Approximate values: calculated results with some random noise added.

Applied to F on O's site next to Zr on La's site in hexagonal La2O3 (P-3m1), approximate r2SCAN meta-GGA gives the charge-state transition level (1+/0) referenced to the VBM as 4.0 eV.
For an oxygen–hafnium divacancy in HfZrO₄ (Pc, an ordered alloy) (remark: v_Hf–v_O(-4) may not be converged; v_Hf–v_O(-6) may not be converged), the approximate r2SCAN meta-GGA charge-state transition level (4−/6−) referenced to the VBM is 4.83 eV.
This section concerns Al-site Ti paired with Al-site Li in wurtzite AlN, whose charge-state transition level (1+/0) referenced to the VBM in approximate r2SCAN meta-GGA is about -0.32 eV.
Evaluating the charge-state transition level (0/1−) referenced to the VBM for C at an interstitial site paired with C at an interstitial site in Si-I with approximate r2SCAN meta-GGA gives 0.45 eV.
For Mg on Hf's site next to Ta on Hf's site in HfZrO4 (Pc, an ordered alloy) (remark: the host may rearrange around Mg_Hf–Ta_Hf(+2); the host may rearrange around Mg_Hf–Ta_Hf(+1)), the charge-state transition level (2+/1+) referenced to the VBM expected from approximate HSE06 hybrid DFT is about 0.87 eV.
For a system consisting of a vacant Al site in theta-Al₂O₃ (remark: v_Al(+2) can rearrange into a lower defect; the host may rearrange around v_Al(+2); the host may rearrange around v_Al(+1)), the approximate PBE0 charge-state transition level (2+/1+) referenced to the VBM is 0.5 eV.
If you need the charge-state transition level (2−/3−) referenced to the VBM for Si-site Ti paired with Si-site C in beta-Si₃N₄, approximate PBE0 gives 5.2 eV.
In the case of Ta on Hf's site next to a vacancy of O in HfZrO4 (Pc, an ordered alloy), the charge-state transition level (0/1−) referenced to the VBM from approximate r2SCAN meta-GGA is about 3.37 eV.
Modelling In-site Mg paired with In-site Ge in bixbyite In₂O₃ with approximate HSE06 hybrid DFT, one finds that the charge-state transition level (1+/0) referenced to the VBM is about 0.5 eV.
Question: For Y-site Zr paired with Y-site Si in cubic Y₂O₃, what is the charge-state transition level (3+/2+) referenced to the VBM in approximate HSE06 hybrid DFT? Answer: 0.2 eV.
In approximate PBE0, the charge-state transition level (1+/0) referenced to the VBM associated with In-site Zn paired with In-site Si in c-In₂O₃ is about 1.35 eV.
For the charge-state transition level (4+/3+) referenced to the VBM for Hf-site Nb paired with O-site N in monoclinic HfO₂ (P2₁/c) (remark: the host may rearrange around N_O–Nb_Hf(+4)), the approximate PBE0 value is about 1.89 eV.
This section concerns La on Hf's site next to Nb on Hf's site in monoclinic HfO2 (P21/c), whose charge-state transition level (1−/2−) referenced to the VBM in approximate PBE0 is 5.59 eV.
